Estimates from a network trained on simulations for materials that may not exist.

When Zn substituting for Ga (Zn_Ga) in rhombohedral HgGa₂Se₂Te₂ in R-3m is calculated with ML-r²SCAN+rVV10 with HSE06 band edges (remark: further charges may be stable), the E(0/-1) - E_VBM is 0.1 eV.

We ran ML-r²SCAN+rVV10 with HSE06 band edges on an YbSi₂(10-11) [P6/mmm] contact to GdAlO₃(110) [Pnma] (remark: this method failed a lab check; 4f levels left out) and found that its n-SBH is 2.5 eV.

When orthorhombic Nb₃Mo₂Ir in Cmmm is calculated with ML-r2SCAN, the compression modulus is 243 GPa.

When monoclinic LaGa₃PbSe₄S in P2₁/c is calculated with ML-r2SCAN, the estimated Eg is 1.8 eV.

When the rhombohedral MgCd₄O₅(11-20) surface in R3m (from the bulk band edges) is calculated with ML-r²SCAN+rVV10, the IP is 5.8 eV.

We ran ML-r²SCAN+rVV10 on YH₂(111) [Fm-3m]/NaBiO₃(0001) [R-3] (remark: this method failed a lab check) and found that its separation work is 5.0 J/m².

When Mo19Si5B16 in P-4m2 is calculated with ML-r2SCAN, the compression modulus is 299 GPa.

We ran ML-r2SCAN on GaAs(110) covered by YB₁₂ and found that its energy per unit interface area is 1.7 J/m².

We ran ML-r²SCAN with HSE06 band edges on β-Ga₂O₃(100) covered by CaPb₃ (remark: this method failed a lab check) and found that its n-SBH is 0.3 eV.

When Os solute in Au at 500 K is calculated with ML-r2SCAN, the intergranular segregation free energy is -0.1 eV.

When the tetragonal SrHgS₂(112) surface in I4/mcm is calculated with ML-r²SCAN+rVV10, the IP is 5.4 eV.

When the orthorhombic ScHf₂N₃(211) surface in Immm is calculated with ML-r2SCAN, the surface energy per unit area is 2.0 J/m².

When a two-layer SbNi₂S₃ slab is calculated with ML-r²SCAN+rVV10 (remark: this method failed a lab check), the interfacial work of separation is 0.48 J/m².

We ran ML-HSE06 on Nb substituting for Hf (Nb_Hf) in orthorhombic HfIn₆Se₂S₉ in Pna2₁ (remark: further charges may be stable) and found that its E(+1/0) - E_VBM is 1.3 eV.

We ran ML-r2SCAN on ZnO(000-1) covered by Mg₂La and found that its energy per unit interface area is -6.9 J/m².

When GaAs/AlAs0.5P0.5 on GaP(001) is calculated with ML-HSE06 + SOC (remark: this method failed a lab check), the Ec(AlAs₀.₅P₀.₅) - Ec(GaAs) is -0.5 eV.